Properties predicted by machine learning for real and hypothetical materials (not first-principles results).

With ML-r2SCAN+rVV10 with HSE06 band edges, we obtain for As$_{2}$S$_{3}$(010)/OsP$_{2}$(010) a conduction band offset E$_{c}$(As$_{2}$S$_{3}$) − E$_{c}$(OsP$_{2}$) of 1.1 eV.